Machine-learning estimates, not calculations

Pm-3m ThRh3(111) on Im-3m Cr(100) by estimated r2SCAN+rVV10 → work of separation W_sep 3.57 J m-2
monoclinic Pt3Si(10-1)/spinel Co3O4(110) interface by estimated r2SCAN+rVV10 (remark: this method failed a lab check: work of separation) → work of separation W_sep 2.24 J m-2
delafossite PtCoO2(0001)/cubic SrTl(111) interface by estimated r2SCAN+rVV10 → work of separation W_sep 3.48 J m-2
tetragonal TiAl(110)/rhombohedral B13C2(0001) interface by estimated r2SCAN+rVV10 → work of separation W_sep 3.93 J m-2
tetragonal ZrO2(001)/cubic Xe(110) interface by estimated r2SCAN+rVV10 → work of separation W_sep 0.17 J m-2
hexagonal La(0001)/fcc Pb(111) interface by estimated r2SCAN+rVV10 → work of separation W_sep 1.71 J m-2
hexagonal V2AlC(0001)/tetragonal CuInSe2(101) interface by estimated r2SCAN+rVV10 (remark: this method failed a lab check: work of separation) → work of separation W_sep 2.88 J m-2
rhombohedral Bi4Se3(0001)/fergusonite GdNbO4(010) interface by estimated r2SCAN+rVV10 (remark: this method failed a lab check: work of separation) → work of separation W_sep 0.3 J m-2
P6/mmm NbAu2(11-20) on Pm-3m PrCd(110) by estimated r2SCAN+rVV10 → work of separation W_sep 2.93 J m-2
cubic ScPt3(110)/fcc Pd(100) interface by estimated r2SCAN+rVV10 → work of separation W_sep 3.87 J m-2
hexagonal Nb2GaC(0001)/orthorhombic IrSi(101) interface by estimated r2SCAN+rVV10 → work of separation W_sep 4.72 J m-2
tetragonal Nb5Ge3(110)/ferroelectric orthorhombic ZrO2(110) interface by estimated r2SCAN+rVV10 (remark: this method failed a lab check: work of separation) → work of separation W_sep 2.21 J m-2